Estimated by a model fitted to DFT

ML-HSE06 gives the Sr_Hf-Li_i pair in HfO2 (Pca21) a fixed-charge binding energy for Sr_Hf(+1) + Li_i(+1) → Sr_Hf–Li_i(+2) of 0.2 eV.

ML-HSE06 predicts that a complex of a Mg_Si substitution and a copper interstitial in α-quartz SiO2 has a binding energy for Mg_Si(-2) + Cu_i(+1) → Mg_Si–Cu_i(-1) of 2.9 eV.